Surrogate-model predictions

surrogate HSE06 run on corundum (Al2O3), cadmium incorporated on the aluminum sublattice neighboring calcium incorporated on the aluminum sublattice (remark: shallow levels aren't counted) finished: donor ionization energy (0/+) = 7.43 eV
ML-estimated HSE06 run on 4H-SiC, hydrogen in an interstitial position neighboring strontium incorporated on the carbon sublattice finished: pair binding energy for Sr_C• + H_i• ⇌ (Sr_C–H_i)•• (> 0 is attractive) = 1.34 eV
estimated HSE06 run on polar orthorhombic HfO2, Co_i migration, singly positive finished: migration barrier = 2.13 eV
estimated HSE06 run on monoclinic ZrO2 (space group P21/c), Ba on Zr's site next to interstitial F (remark: shallow levels aren't counted) finished: transition level ε(3−/−) measured from the VBM = 2.28 eV
estimated HSE06 run on beta-Ga2O3 (space group C2/m, No. 12), lithium in an interstitial position neighboring an oxygen vacancy defect finished: pair binding energy for v_O× + Li_i• ⇌ (v_O–Li_i)• (> 0 is attractive) = 0.17 eV